Machine-learned estimates follow: all values approximate what the named method would give, and none is a calculation or measurement. Some random noise has been added.

The surrogate HSE06 pair binding energy (energy of the isolated neutral defects minus that of the neutral pair) for an extra Cr atom between lattice sites as a nearest neighbour of Sb substituting for O in HfZrO4 (Pc) is about 2.7 eV.
The value we adopt for the surrogate HSE06 defect binding energy (pair and separate parts all uncharged, positive means bound) of the 1NN complex of a single Au interstitial with interstitial Ag in zinc-blende GaSb is 0.5 eV.
Question: For an extra C atom between lattice sites and one Pt atom in an interstitial position in adjacent positions in the C (Fd-3m) lattice (remark: all defects neutral), what is the defect-defect binding energy in surrogate HSE06? Answer: about 6.1 eV.
In the surrogate HSE06 description of Be occupying one Si site paired with a single Ba atom replacing Si at nearest-neighbour distance in SiC (P63mc), the neutral-pair binding energy (positive when the pair is more stable than its separate neutral parts) is 1.38 eV.
The surrogate HSE06 neutral complex binding energy for a single Se atom replacing O adjacent to Ca occupying one La site in hexagonal La2O3 is about 0.27 eV.
For the defect-pair binding energy (all species neutral, positive for attraction) for the vanadium adatom and an added Cr atom on top of the layer in adjacent positions in the monolayer MoS2 lattice, the surrogate HSE06 value is 3.5 eV.
For the nearest-neighbour configuration of Ti at an interstitial site and O on the Sb sublattice in GaSb (F-43m), surrogate HSE06 gives the binding energy (separated minus paired, all defects neutral) as 2.4 eV.
